Rough figures, taken from calculations and perturbed at random

| formula | space group | system | functional | remark | result |
|---|---|---|---|---|---|
| α-alumina | - | interstitial H atom paired with a C dopant on an Al site (Hᵢ–C_Al) | approximate HSE06 | C_Al–H_i(+2) may not be converged | transition level above valence band (+2/0) 3.3 eV |
| baddeleyite-type hafnium oxide | - | Y dopant on a Hf site paired with a Sn dopant on a Hf site (Y_Hf–Sn_Hf) | approximate HSE06 | - | transition level above valence band (0/-1) 0.87 eV |
| cuprite (cuprous oxide) | - | interstitial H atom (Hᵢ) | approximate HSE06 | the host may rearrange around H_i(-1) | transition level above valence band (0/-1) 1.46 eV |
| alpha-quartz SiO2 | P3221 | Al on Si's site next to Mg on Si's site | approximate HSE06 | the host may rearrange around Al_Si–Mg_Si(+1); the host may rearrange around Al_Si–Mg_Si(0) | transition level above valence band (+1/0) 1.22 eV |
| gallium nitride | - | Si dopant on a Ga site paired with a C dopant on a N site (Si_Ga–C_N) | approximate HSE06 | - | transition level above valence band (+1/0) 0.35 eV |
| hexagonal boron nitride | - | B vacancy defect paired with a Mg dopant on a B site (Vac_B–Mg_B) | approximate HSE06 | Mg_B–v_B(+1) can rearrange into a lower defect; Mg_B–v_B(0) can rearrange into a lower defect; Mg_B–v_B(0) has rearranged away from the named sites; Mg_B–v_B can rearrange into a lower defect | transition level above valence band (+1/0) 0.76 eV |
| gallium arsenide | - | interstitial H atom paired with a Ga vacancy defect (Hᵢ–Vac_Ga) | approximate HSE06 | v_Ga–H_i can rearrange into a lower defect | transition level above valence band (-1/-2) 0.35 eV |
| aluminum nitride | - | Ca dopant on an Al site paired with a Ca dopant on an Al site (Ca_Al–Ca_Al) | approximate HSE06 | - | transition level above valence band (-1/-2) 1.22 eV |
| hafnon (hafnium silicate) | - | O vacancy defect paired with an Al dopant on a Si site (Vac_O–Al_Si) | approximate HSE06 | - | transition level above valence band (0/-1) 4.29 eV |
| baddeleyite (zirconia) | - | Sr dopant on a Zr site paired with a Ga dopant on a Zr site (Sr_Zr–Ga_Zr) | approximate HSE06 | the host may rearrange around Ga_Zr–Sr_Zr(0); the host may rearrange around Ga_Zr–Sr_Zr(-1) | transition level above valence band (0/-1) 0.85 eV |
| 4H-silicon carbide | P6₃mc, hexagonal | C vacancy defect paired with a P dopant on a C site (Vac_C–P_C) | approximate HSE06 | - | transition level above valence band (+1/-1) 2.32 eV |
| HZO | Pc, monoclinic | La dopant on a Zr site paired with a F dopant on an O site (La_Zr–F_O), ordered arrangement of the alloy atoms | approximate HSE06 | - | transition level above valence band (+1/0) 0.12 eV |
| β-Ga2O3 | C2/m | Zr on Ga's site next to interstitial H | approximate HSE06 | - | transition level above valence band (+2/0) 3.76 eV |
| cubic Y2O3 | Ia-3 | Ca on Y's site | approximate HSE06 | the host may rearrange around Ca_Y(+1) | transition level above valence band (+1/0) 0.13 eV |
| rutile (titanium dioxide) | - | Ti vacancy defect paired with an O vacancy defect (Vac_Ti–Vac_O) | approximate HSE06 | sensitive to the host's soft mode; the host may rearrange around v_O–v_Ti(+1) | transition level above valence band (+1/-2) 0.82 eV |
| β-silicon nitride | P6₃/m, hexagonal | N vacancy defect paired with an Al dopant on a Si site (Vac_N–Al_Si) | approximate HSE06 | - | transition level above valence band (-1/-2) 4.62 eV |
| bixbyite indium oxide | - | Zn dopant on an In site paired with a Ti dopant on an In site (Zn_In–Ti_In) | approximate HSE06 | - | transition level above valence band (+1/0) 0.75 eV |
| hexagonal lanthanum oxide | P3̄m1, trigonal | Zr dopant on a La site paired with a F dopant on an O site (Zr_La–F_O) | approximate HSE06 | - | transition level above valence band (+2/+1) 5.26 eV |
| 2H-molybdenum disulfide | P6₃/mmc, hexagonal | Mo vacancy defect paired with a Mo vacancy defect (Vac_Mo–Vac_Mo) | approximate HSE06 | v_Mo–v_Mo(-3) may not be converged; v_Mo–v_Mo can rearrange into a lower defect | transition level above valence band (-2/-3) 1.68 eV |
| bromellite (beryllium oxide) | - | Be vacancy defect paired with a B dopant on a Be site (Vac_Be–B_Be) | approximate HSE06 | - | transition level above valence band (+2/+1) 0.89 eV |
| c-boron arsenide | - | interstitial H atom paired with a B vacancy defect (Hᵢ–Vac_B) | approximate HSE06 | at or just beyond a band edge in HSE06 | transition level above valence band (+1/0) 0.04 eV |
| silicon | - | Sn substitutional paired with a Ga substitutional (Sn_Si–Ga_Si) | approximate HSE06 | Ga_Si–Sn_Si(+1) may not be converged | transition level above valence band (+1/0) 0.16 eV |
| magnesium oxide | - | N dopant on an O site paired with a F dopant on an O site (N_O–F_O) | approximate HSE06 | - | transition level above valence band (+2/+1) 0.57 eV |
| zircon (ZrSiO₄) | - | P dopant on a Si site paired with a La dopant on a Zr site (P_Si–La_Zr) | approximate HSE06 | - | transition level above valence band (0/-2) 5.95 eV |